- ZrN(100)/single-layer SnSe: ML-r2SCAN+rVV10 with HSE06 band edges (remark: this method failed a lab check) n-type Schottky barrier 0.2 eV
- largely disordered Pd₃Ir/a-HfO₂ interface, with 4.5 O/nm² at the interface: ML-r2SCAN (remark: a learned potential made the glass; this method failed a lab check) effective work function 5.8 eV
- amorphous Pb74Ge15Si11 oxide: ML-r2SCAN+rVV10 (remark: a learned potential made the glass) Young's modulus E 34 GPa
- Ge₅Mg (space group P4/mmm, no. 123): ML-r2SCAN incompressibility 62 GPa